Surrogate-model predictions

At the ML-HSE06 hybrid DFT level, Mg on Zr's site next to interstitial N in monoclinic ZrO2 [P21/c] (remark: shallow levels aren't counted) shows a (-/3-) thermodynamic transition level above the valence band edge of 3.2 eV. At the surrogate HSE06 hybrid DFT level, the F–F complex (F_{i}–F_{i}) in zinc-blende gallium phosphide (remark: shallow levels aren't counted) shows a (0/2-) thermodynamic transition level above the valence band edge of 1.15 eV. At the ML-predicted HSE06 hybrid DFT level, As on In's site next to interstitial Cl in zinc-blende InP [F-43m] shows an association energy for As_{In}[+] + Cl_{i}[0] → (As_{In}–Cl_{i})[+] (positive = bound) of 1.19 eV. At the ML-predicted HSE06 hybrid DFT level, the Nb–Cd complex (Nb_{Zn}–Cd_{Zn}) in wurtzite zinc oxide shows an association energy for Fermi level at the valence band maximum (positive = bound) of -0.17 eV. At the surrogate HSE06 hybrid DFT level, the F–Cl complex (F_{C}–Cl_{C}) in 3C-silicon carbide shows an association energy for Fermi level at the valence band maximum (positive = bound) of -2.31 eV. At the ML-predicted HSE06 hybrid DFT level, the Co–Mg complex (Co_{i}–Mg_{Si}) in c-silicon (remark: shallow levels aren't counted) shows a (0/-) thermodynamic transition level above the valence band edge of 0.44 eV. According to surrogate r2SCAN meta-GGA, vacancy-mediated Ta diffusion on the La sublattice in hexagonal lanthanum oxide (-1 charge state) has a migration barrier of 1.93 eV. According to ML-HSE06 hybrid DFT, the Na–Sr complex (Na_{i}–Sr_{Hf}) in m-hafnium oxide (remark: shallow levels aren't counted) has a (+/-) thermodynamic transition level above the valence band edge of 1.05 eV. At the ML-HSE06 hybrid DFT level, Al on Si's site next to interstitial O in α-quartz SiO2 [P3221] shows an association energy for Fermi level at the conduction band minimum (positive = bound) of -1.47 eV. At the surrogate HSE06 hybrid DFT level, Ga on Si's site next to S on O's site in HfSiO4 [I41/amd] shows an association energy for neutral defects (positive = bound) of 1.83 eV. At the surrogate HSE06 hybrid DFT level, the La–Cu complex (La_{Mg}–Cu_{Mg}) in magnesium oxide [Fm-3m] (remark: shallow levels aren't counted) shows a (+/0) thermodynamic transition level above the valence band edge of 3.21 eV. According to ML-estimated HSE06 hybrid DFT, the C–C complex (C_{i}–C_{i}) in 2H-aluminum nitride has an association energy for C_{i}[0] + C_{i}[0] → (C_{i}–C_{i})[0] (positive = bound) of 3.46 eV. According to ML-estimated r2SCAN meta-GGA, vacancy-mediated H diffusion on the Ni sublattice in fcc nickel has a migration barrier of 0.81 eV. At the ML-estimated HSE06 hybrid DFT level, the C–C complex (C_{i}–C_{i}) in CuAu-I ordered In0.5Ga0.5As [P-4m2] (compositionally ordered alloy) shows an association energy for C_{i}[+] + C_{i}[+] → (C_{i}–C_{i})[2+] (positive = bound) of 1.66 eV. At the ML-HSE06 hybrid DFT level, a pair made of a vanadium interstitial defect and a Ge dopant on a Ga site in β-gallium oxide [C2/m] shows an association energy for neutral defects (positive = bound) of 0.07 eV. At the surrogate HSE06 hybrid DFT level, interstitial Hf diffusion in zinc-blende gallium arsenide (+4 charge state) shows a migration barrier of 2.39 eV. According to ML-estimated HSE06 hybrid DFT, the vacancy–Ti complex (V_{In}–Ti_{Ga}) in IGZO [P2/m] (compositionally ordered alloy) (remark: shallow levels aren't counted) has a (-/2-) thermodynamic transition level above the valence band edge of 1.19 eV. According to ML-estimated HSE06 hybrid DFT, the Cu–C complex (Cu_{i}–C_{Ge}) in tetragonal germanium dioxide has an association energy for C_{Ge}[0] + Cu_{i}[2+] → (C_{Ge}–Cu_{i})[2+] (positive = bound) of 1.31 eV. According to ML-r2SCAN meta-GGA, vacancy-mediated Lu diffusion on the Si sublattice in fluorite-type cobalt disilicide has a migration barrier of 2.35 eV. At the surrogate HSE06 hybrid DFT level, the Ti–Re complex (Ti_{Mo}–Re_{Mo}) in 2H-molybdenum disulfide shows an association energy for Fermi level at the conduction band minimum (positive = bound) of 0.41 eV. According to surrogate r2SCAN meta-GGA, vacancy-mediated Zr diffusion on the Ga sublattice in wurtzite gallium nitride (-2 charge state) has a migration barrier of 2.39 eV. According to surrogate HSE06 hybrid DFT, the C–Cl complex (C_{i}–Cl_{F}) in fluorite calcium fluoride has an association energy for Cl_{F}[0] + C_{i}[0] → (Cl_{F}–C_{i})[0] (positive = bound) of 0.57 eV. According to ML-r2SCAN meta-GGA, Br migration by the interstitial mechanism in SnO [P4/nmm] (tetragonal, charge +3) has a migration barrier of 1.08 eV. At the ML-estimated HSE06 hybrid DFT level, the N–Lu complex (N_{i}–Lu_{Ti}) in anatase titanium dioxide [I41/amd] (remark: shallow levels aren't counted) shows a (-/2-) thermodynamic transition level above the valence band edge of 2.64 eV. At the estimated HSE06 hybrid DFT level, the Zr–Lu complex (Zr_{Al}–Lu_{Al}) in θ-alumina [C2/m] shows an association energy for neutral defects (positive = bound) of 0.28 eV. At the ML-HSE06 hybrid DFT level, the C–Mn complex (C_{i}–Mn_{La}) in rhombohedral perovskite lanthanum aluminate (remark: shallow levels aren't counted) shows a (2-/3-) thermodynamic transition level above the valence band edge of 4.57 eV. At the ML-predicted HSE06 hybrid DFT level, the Si–B complex (Si_{Sn}–B_{Sn}) in rutile tin dioxide shows an association energy for neutral defects (positive = bound) of 0.7 eV. At the surrogate HSE06 hybrid DFT level, the Li–N complex (Li_{i}–N_{Ge}) in diamond-cubic germanium [Fd-3m] shows an association energy for N_{Ge}[-] + Li_{i}[+] → (N_{Ge}–Li_{i})[0] (positive = bound) of 0.98 eV. According to ML-HSE06 hybrid DFT, a defect pair of Y-site Mn and Y-site Sr in cubic Y2O3 [Ia-3] has an association energy for Mn_{Y}[2+] + Sr_{Y}[0] → (Mn_{Y}–Sr_{Y})[2+] (positive = bound) of 0.5 eV. According to surrogate HSE06 hybrid DFT, the F–O complex (F_{i}–O_{C}) in cubic diamond (carbon) has an association energy for O_{C}[+] + F_{i}[-] → (O_{C}–F_{i})[0] (positive = bound) of 3.76 eV. According to surrogate r2SCAN meta-GGA, vacancy-mediated Sn diffusion on the Zn sublattice in zinc-blende ZnS (neutral) has a migration barrier of 1.63 eV. At the ML-predicted r2SCAN meta-GGA level, Ti migration by the vacancy mechanism in GaSb [F-43m] (zinc-blende, on Ga's site, paired with a vacancy of Ga, charge +1) shows a migration barrier of 1.72 eV.